Estimates, from a fitted model

Each compound, then its ML-estimated modulus of compression [gigapascals]
Cs3InP2O8 | 42
SrBeO2 | 120
Tm2S [R-3m] | 78
Cu4Lu3 | 80
KBe12Ru4 | 130
Yb2Sn2S7 [Fd-3m] | 66
TaHgGe | 130
LaB | 64